amorphous silicon scandium oxynitride (Si0.73Sc0.27O1.288N0.385) was studied in an ML model of a learned potential, where its density equals 2.79 g/cm³.
Within ML-HSE06+SOC, a CdxMg1−xS (x = 0.875)/GaAs1−xSbx (x = 0.5) heterostructure (substrate: InP(001)) (remark: this method failed a lab check) is found to have an electron barrier from the first layer into the second of 0.31 eV.